A fitted model's guesses for known or invented materials (not calculations)

When Ca9Li4O16Zn3 (P-1) (for T = 300 K) is calculated with ML-r2SCAN, the lattice thermal diffusivity is 1.1 mm²/s.

We ran ML-r2SCAN+rVV10 on AgBi2NaS4 (Pma2) and found that its gap slope with pressure is -23 meV/GPa.